Learned estimates of DFT results for known or invented materials

formula; symmetry; method; ε_2^inter(0.75 eV)
Si4V3Mo4; C2/m; ML-r2SCAN meta-GGA; 59
OsPd3Zn2; P4/mmm; ML-r2SCAN meta-GGA; 62
Zr4Ni2Au5; P2/m; ML-r2SCAN meta-GGA; 44.4
Tm3Ni12As3P7; P6/mmm; ML-r2SCAN meta-GGA; 41.4
Ba2VPt3Ge4; P-4m2; ML-r2SCAN meta-GGA; 34.5
Ca3TiAl2Si6; Immm; ML-r2SCAN meta-GGA; 31.3
Pt2PaO6; P42/mnm; ML-r2SCAN meta-GGA; 6.0
BaScOsO6; P312; ML-r2SCAN meta-GGA; 0.365
Hf2Zr3Ga; Pmc21; ML-r2SCAN meta-GGA; 59
Ac2In3Ge; Fmmm; ML-r2SCAN meta-GGA; 15.2
Sc3Cu6Ni2Au; P-62c; ML-r2SCAN meta-GGA; 52
Sr3LaNbSe5; I-4; ML-r2SCAN+rVV10; 7.1
Y3Sc5Si2Ir3Pt4; C222; ML-r2SCAN meta-GGA; 39.9
ScGa4Al2; Immm; ML-r2SCAN meta-GGA; 54
Zn2Ge; P21/m; ML-r2SCAN meta-GGA; 27.6
ZrNi2Zn3; P6/mmm; ML-r2SCAN meta-GGA; 44.1
TiPd2Cu; I4/mmm; ML-r2SCAN meta-GGA; 10.4
Cu3SiSeS3; Cm; ML-r2SCAN meta-GGA; 7.8
Zn3Pd; Pm-3m; ML-r2SCAN meta-GGA; 15.3
Lu6SnP2S3; C2/m; ML-r2SCAN+rVV10; 10.5
La3Mn4P6Ru2; P-1; ML-r2SCAN meta-GGA; 31.1
Ta2TiMnPd; Cc; ML-r2SCAN meta-GGA; 57
LaN8; I4/mmm; ML-r2SCAN meta-GGA; 7.3
Mn4Co3Ga; P4/mmm; ML-r2SCAN meta-GGA; 36.8